Q: What does ML-r2SCAN and HSE06 give for Cr(BF4)F (P4/n)?
A: The birefringence Δn is 0.023.

Task: estimate the ML-DFT (r2SCAN) result for Tb2Mn (Pnma, orthorhombic).
Answer: interband contribution to ε2 at 2 eV 17.0